Surrogate-model predictions.

When the junction between Ga$_{0.9375}$Al$_{0.0625}$Sb and Ga$_{0.375}$Al$_{0.625}$Sb on Al$_{0.625}$Ga$_{0.375}$Sb(001) is calculated with ML-HSE06+SOC (remark: this method failed a lab check), the electron barrier from the first layer into the second is 0.48 eV.
When the junction between CdTe$_{0.25}$S$_{0.75}$ and AlSb$_{0.9375}$As$_{0.0625}$ on ZnTe(001) is calculated with ML-HSE06+SOC (remark: this method failed a lab check), the electron barrier from the first layer into the second is 1.16 eV.
We ran ML-HSE06+SOC on ZnTe/In0.9375Al0.0625As0.4375Sb0.5625 on InAs(110) (remark: this method failed a lab check) and found that its electron barrier from the first layer into the second is -1.10 eV.
We ran ML-HSE06+SOC on In0.8125Ga0.1875As/In0.25Al0.75As0.75Sb0.25 on GaAs0.125Sb0.875(001) (remark: this method failed a lab check) and found that its electron barrier from the first layer into the second is 1.00 eV.
We ran ML-HSE06+SOC on the junction between Cd$_{0.4375}$Mg$_{0.5625}$S$_{0.875}$Te$_{0.125}$ and Al$_{0.75}$Ga$_{0.25}$As$_{0.3125}$Sb$_{0.6875}$ on AlAs$_{0.875}$Sb$_{0.125}$(001) (remark: this method failed a lab check) and found that its electron barrier from the first layer into the second is 0.42 eV.
We ran ML-HSE06+SOC on AlAs0.75Sb0.25/Al0.625Ga0.375As0.75Sb0.25 on InP(001) (remark: this method failed a lab check) and found that its electron barrier from the first layer into the second is 0.17 eV.
When Zn0.0625Mg0.9375Te/Hg0.3125Mg0.6875S0.0625Se0.125Te0.8125 on MgSe0.1875Te0.8125(110) is calculated with ML-HSE06+SOC (remark: this method failed a lab check), the electron barrier from the first layer into the second is -1.04 eV.
We ran ML-HSE06+SOC on the junction between MgS and In$_{0.625}$Al$_{0.125}$Ga$_{0.25}$As on InAs(001) (remark: this method failed a lab check) and found that its electron barrier from the first layer into the second is -1.16 eV.
When the junction between In$_{0.1875}$Ga$_{0.8125}$As$_{0.0625}$Sb$_{0.9375}$ and In$_{0.375}$Al$_{0.625}$As$_{0.3125}$Sb$_{0.6875}$ on GaSb(001) is calculated with ML-HSE06+SOC (remark: this method failed a lab check), the electron barrier from the first layer into the second is 0.39 eV.
We ran ML-HSE06+SOC on the junction between AlAs and In$_{0.6875}$Ga$_{0.3125}$As$_{0.25}$P$_{0.75}$ on In$_{0.25}$Ga$_{0.75}$As(001) (remark: this method failed a lab check) and found that its electron barrier from the first layer into the second is -0.32 eV.
When the junction between AlN and In$_{0.25}$Al$_{0.375}$Ga$_{0.375}$N on GaN(0001) is calculated with ML-HSE06+SOC (remark: this method failed a lab check), the electron barrier from the first layer into the second is -1.58 eV.
We ran ML-HSE06+SOC on Al0.8125Ga0.1875As/AlAs0.25P0.75 on GaAs(001) (remark: this method failed a lab check) and found that its electron barrier from the first layer into the second is -0.45 eV.
We ran ML-HSE06+SOC on the junction between AlSb$_{0.9375}$As$_{0.0625}$ and AlAs on InAs$_{0.8125}$P$_{0.1875}$(001) (remark: this method failed a lab check) and found that its electron barrier from the first layer into the second is -0.55 eV.
We ran ML-HSE06+SOC on the junction between Al$_{0.375}$In$_{0.625}$As and MgTe$_{0.5}$Se$_{0.5}$ on GaSb(001) (remark: this method failed a lab check) and found that its electron barrier from the first layer into the second is 1.05 eV.
We ran ML-HSE06+SOC on the junction between Ga$_{0.375}$In$_{0.625}$As and In$_{0.875}$Al$_{0.125}$As$_{0.6875}$P$_{0.3125}$ on GaAs(001) (remark: this method failed a lab check) and found that its electron barrier from the first layer into the second is 0.20 eV.
When Al0.4375Ga0.5625Sb/In0.125Al0.875P0.625Sb0.375 on AlP0.8125Sb0.1875(001) is calculated with ML-HSE06+SOC (remark: this method failed a lab check), the electron barrier from the first layer into the second is -0.05 eV.
We ran ML-HSE06+SOC on the junction between Ga$_{0.3125}$In$_{0.6875}$As and In$_{0.5}$Al$_{0.4375}$Ga$_{0.0625}$As$_{0.875}$Sb$_{0.125}$ on InP(001) (remark: this method failed a lab check) and found that its electron barrier from the first layer into the second is 0.54 eV.
When the junction between In$_{0.375}$Ga$_{0.625}$As$_{0.0625}$Sb$_{0.9375}$ and In$_{0.5}$Al$_{0.3125}$Ga$_{0.1875}$As on InP(001) is calculated with ML-HSE06+SOC (remark: this method failed a lab check), the electron barrier from the first layer into the second is -0.33 eV.
When the junction between GaSb$_{0.9375}$As$_{0.0625}$ and Al$_{0.25}$Ga$_{0.75}$As$_{0.125}$Sb$_{0.875}$ on InAs(110) is calculated with ML-HSE06+SOC (remark: this method failed a lab check), the electron barrier from the first layer into the second is 0.14 eV.
When the junction between GaAs and Al$_{0.1875}$Ga$_{0.8125}$As$_{0.3125}$P$_{0.6875}$ on GaAs$_{0.875}$P$_{0.125}$(001) is calculated with ML-HSE06+SOC (remark: this method failed a lab check), the electron barrier from the first layer into the second is 0.12 eV.
When In0.0625Ga0.9375As0.6875P0.3125/In0.75Ga0.25P on GaP0.5625Sb0.4375(001) is calculated with ML-HSE06+SOC (remark: this method failed a lab check), the electron barrier from the first layer into the second is -0.06 eV.
We ran ML-HSE06+SOC on ZnSe0.3125Te0.6875/GaAs0.0625P0.8125Sb0.125 on Ge(110) (remark: this method failed a lab check) and found that its electron barrier from the first layer into the second is -0.17 eV.
We ran ML-HSE06+SOC on the junction between In$_{0.375}$Al$_{0.625}$As$_{0.375}$P$_{0.625}$ and In$_{0.125}$Al$_{0.3125}$Ga$_{0.5625}$As$_{0.6875}$P$_{0.3125}$ on AlAs$_{0.25}$Sb$_{0.75}$(001) (remark: this method failed a lab check) and found that its electron barrier from the first layer into the second is -0.12 eV.
We ran ML-HSE06+SOC on the junction between CdTe$_{0.6875}$Se$_{0.3125}$ and CdTe$_{0.875}$S$_{0.125}$ on CdTe(001) (remark: this method failed a lab check) and found that its electron barrier from the first layer into the second is 0.11 eV.